These calculated values have been blurred a little, so none is exact

approximate HSE06 predicts that a N atom occupying a Ge site in diamond-cubic Ge has a E(0/-1) − E_VBM of 0.31 eV.

approximate HSE06 predicts that N on O's site next to Sc on Hf's site in Hf0.5Zr0.5O2 in hafnia's polar orthorhombic form, with Hf and Zr in alternate (001) planes (remark: the host may rearrange around N_O–Sc_Hf(+4)) has a +4/+3 thermodynamic level (from VBM) of 1.38 eV.

approximate HSE06 predicts that substitutional Hf on the Si site adjacent to the B_Si substitutional defect in β-Si3N4 (remark: some electrons of B_Si–Hf_Si(-2) may be the host's own) has a transition level above valence band (-1/-2) of 5.61 eV.

approximate HSE06 gives a complex of a single Zn atom replacing Ga and the V_Ga defect at nearest-neighbour separation in zinc-blende GaAs (space group F-43m) (remark: Zn_Ga–v_Ga can rearrange into a lower defect) a thermodynamic charge transition level (-2/-3) from the valence band of 0.59 eV.

approximate HSE06 gives the Be_B-V_B complex in BN (space group F-43m) (remark: Be_B–v_B(-3) may not be converged; Be_B–v_B(-4) may not be converged; Be_B–v_B can rearrange into a lower defect) a (-3/-4) level measured from the valence band maximum of 4.92 eV.

approximate HSE06 gives Ba on Hf's site next to Ta on Hf's site in monoclinic HfO2 (space group P21/c) a transition level above valence band (-2/-3) of 5.01 eV.

approximate HSE06 gives a missing lanthanum atom in rhombohedral perovskite LaAlO3 an energy of the -2/-3 transition above the valence band top of 0.41 eV.

approximate HSE06 gives Se on Si's site in silicon a (+2/+1) level measured from the valence band maximum of 0.26 eV.

approximate HSE06 predicts that the C-on-N substitution immediately neighbouring Fe at a site normally held by Ga in wurtzite GaN has a 0/-1 ionization level above the VBM of 1.55 eV.

approximate HSE06 gives substitutional germanium on the zirconium sublattice paired with an oxygen interstitial in monoclinic ZrO2 (space group P21/c) a transition level above valence band (-2/-4) of 3.66 eV.

approximate HSE06 predicts that the nearest-neighbour configuration of O at an interstitial site and the H interstitial in α-Al2O3 (remark: the host may rearrange around H_i–O_i(+3)) has a ε(+3/+2) − E_V of -0.05 eV.

approximate HSE06 predicts that a Si atom occupying a Sc site next to an extra, interstitial H atom in bixbyite Sc2O3 has a transition level for 0/-2 relative to the VBM of 5.76 eV.

approximate HSE06 predicts that the first-neighbour pair formed by La occupying one Zr site and Y at a site normally held by Zr in zircon (ZrSiO4) (remark: a lower state of La_Zr–Y_Zr(+1) may be missing) has a thermodynamic +1/0 level above the valence band of -0.06 eV.

approximate HSE06 gives the N-on-O substitution adjacent to the S_O substitutional defect in wurtzite ZnO (remark: N_O–S_O can rearrange into a lower defect) a ε(+1/0) − E_V of 0.98 eV.

approximate HSE06 gives the nearest-neighbour configuration of the F-on-O substitution and the Al-on-Y substitution in cubic Y2O3 (space group Ia-3) a transition level above valence band (+2/+1) of 0.51 eV.

approximate HSE06 predicts that an interstitial N atom as a nearest neighbour of C substituting for Si in 4H-SiC (remark: C_Si–N_i(0) can rearrange into a lower defect; C_Si–N_i(-1) can rearrange into a lower defect; C_Si–N_i can rearrange into a lower defect) has a transition level above valence band (0/-1) of 1.82 eV.